Surrogate-model predictions

Calculations on Fm-3m Pt(111) on Fm-3m Rb2PbCl6(110) with ML-estimated r²SCAN+rVV10 (remark: this method failed a lab check: work of separation) yield a W_sep of 0.87 J/m2.
With ML-estimated r²SCAN+rVV10, we obtain for orthorhombic Rh₂S₃(010) on top of cubic CdSe(110) a W_sep of 0.89 J/m2.